Estimates, from a fitted model

# ML-estimated lattice parameter a [Å]
Be3.4BW0.6 [P4/nmm], 4.30
LiCaCd2F7 [Fd-3m], 8.0
Ba2CoNiO4 [P4/nmm], 5.06
HoCuSn [F-43m], 4.94
K0.95Ni2Se1.5Te0.5 [I4/mmm], 4.09
rocksalt TmP, 5.59
AgScTe2 [R3m], 4.69
ordered GaSb0.75As0.25 [P-43m], 5.91
Pt2Au2O7 [Fd-3m], 7.5
YbBi [Fm-3m], 6.4
NaCaFeI6 [P-31c], 7.3
Ca3CdN [Pm-3m], 4.83
HfMn0.1Cr0.9Sn [P63mc], 6.4
SiPd3 [Pm-3m], 4.01
ZrGaSn [P6/mmm], 4.48
ZrS0.3Rh2.7 [Pm-3m], 6.3
Tb2CoSe8 [P4/mmm], 6.4
SmCuSF [P4/nmm], 3.90
Cr3Co3Ni3Pt [Fm-3m], 3.68
LaGaGe2 [P6/mmm], 4.74
Zr5Rh19As12 [P-62m], 7.0
Ce4NiMg [F-43m], 14.3
Ni2S3O8 [P63mc], 7.1
Hf6RuBi2 [P-62m], 7.8